Estimated by a model fitted to DFT

At the ML-estimated r2SCAN+rVV10 level, hexagonal Ti2GaN (0001) covered by cubic Ti2C (111) shows a work of separation of 5.76 J/m².
According to ML-estimated r2SCAN+rVV10, Pnma NiGe(011) on P-6m2 WN(0001) has a work of separation of 3.82 J/m².
At the ML-estimated r2SCAN+rVV10 level, Fm-3m Pd(111) on Fm-3m Pb(100) shows a work of separation of 2.85 J/m².
At the ML-estimated r2SCAN+rVV10 level, rhombohedral NaTmS2 (0001) covered by cubic Au (111) (remark: this method failed a lab check: work of separation) shows a work of separation of 0.5 J/m².
According to ML-estimated r2SCAN+rVV10, hexagonal AgCoO2 (0001) covered by orthorhombic SiSe2 (100) has a work of separation of 0.57 J/m².
At the ML-estimated r2SCAN+rVV10 level, tetragonal Hf3Ge (110) covered by cubic Co2FeAl (110) shows a work of separation of 4.09 J/m².
According to ML-estimated r2SCAN+rVV10, cubic HfIr3 (100) covered by trigonal Sc2C (01-11) has a work of separation of 4.4 J/m².
According to ML-estimated r2SCAN+rVV10, cubic AlP (111)B covered by rhombohedral Ba2NF (0001) has a work of separation of 1.57 J/m².
At the ML-estimated r2SCAN+rVV10 level, CuAu (101) on top of rock salt-type VC (110) (remark: this method has passed no lab check, and failed one on pairs that react) shows a work of separation of 3.14 J/m².
According to ML-estimated r2SCAN+rVV10, cubic Cu2O (110) covered by rhombohedral Ni3Se2 (11-20) (remark: this method failed a lab check: work of separation) has a work of separation of 2.33 J/m².
At the ML-estimated r2SCAN+rVV10 level, cubic ZnAl2O4 (111) covered by monoclinic AlGa3N4 (010) [wurtzite (11-20)] shows a work of separation of 2.32 J/m².
At the ML-estimated r2SCAN+rVV10 level, tetragonal BiOF (001) covered by trigonal SrMg2N2 (0001) shows a work of separation of 0.75 J/m².